Estimates, from a fitted model

# ML-estimated volume modulus [GPa]; ML-estimated formation energy [eV per atom]; ML-estimated θ_D [K]; ML-estimated average volume per atom [Å³]; ML-estimated temperature of fusion [K]
Cr$_{4}$Re$_{3}$Na$_{7}$O$_{26}$: 32 -1.81 280 14.3 760
Zn2W3N: 250 -0.09 320 13.2 1800
TiNdN$_{3}$: 180 -1.48 510 12.0 1900
K7TaTe3O15: 51 -1.95 320 16.0 1300
Ta0.736Nb0.184As: 190 -0.63 390 17.3 2200
Mg$_{0.8}$Ti$_{0.2}$ (P6$_{3}$/mmc): 48 0.00 390 22 990
RbI$_{2}$Cl$_{3}$: 9 -0.92 110 35 410
PbCu$_{2}$Mn$_{2}$O$_{6}$: 120 -1.40 360 11.4 1400
MnAl$_{2}$As$_{2}$ (P4/mbm): 69 -0.48 320 18.6 1400
Sr2FePO6: 150 -2.82 500 11.9 1700
Ce$_{0.6}$Sr$_{0.4}$: 16 -0.03 130 44 950
BaBr0.04Cl0.96F: 45 -3.64 250 23 1300
Co$_{5}$O$_{3}$: 170 -0.84 400 10.0 1500
Fe$_{4}$EuNaAs$_{4}$: 56 -0.49 260 17.9 1300
Cs$_{0.94}$Rb$_{0.06}$Cu$_{2.2}$Si$_{2}$ (I4/mmm): 36 -0.04 230 24 1000
Cd$_{4}$EuCsAs$_{4}$: 39 -0.58 190 27 1200
LiFe3Re4Ir2O22: 90 -1.56 340 13.0 1200
Mn$_{0.98}$Mg$_{0.01}$Ca$_{0.0054}$Sr$_{0.0046}$CO$_{3}$ (R$\bar{3}$c): 110 -1.87 520 10.4 1300
CuFe$_{0.9878}$Ti$_{0.0122}$O$_{2}$: 150 -1.34 420 11.4 1600
Mg$_{0.3}$Fe$_{2.7}$O$_{4}$: 180 -1.82 560 10.5 1700
In1.98Mo0.02O3: 180 -1.91 420 12.8 2100
DyMgFe11 (I4/mmm): 120 -0.02 380 13.8 1500
ZnSe$_{6}$Cl$_{2}$: 16 -0.35 160 28 540
Sr0.01Ca0.99ZnAsF: 65 -2.01 350 17.8 1500
OsIr$_{3}$O$_{8}$: 300 -0.91 420 10.7 1800
Re$_{2}$KO$_{6}$: 160 -1.79 360 13.6 1500
SnAs2 (Pa-3): 57 -0.08 250 23 800
LaSn2Ag: 66 -0.60 230 26 1300
C$_{6}$Cl$_{5}$NNi: 13 -0.10 220 19.6 620
Re$_{3}$O: 350 -0.35 380 12.7 2400
NaCo2H2.98Rb0.02S2O8: 46 -1.39 410 10.8 820
Cu$_{0.95}$Ni$_{0.05}$: 140 0.00 350 11.7 1300